Calculated results with some random noise added

approximate HSE06 gives the Y_Hf-H_i complex in Hf0.5Zr0.5O2 in hafnia's polar orthorhombic form, with Hf and Zr in alternate (001) planes a binding energy with pair and constituents neutral of 4.8 eV.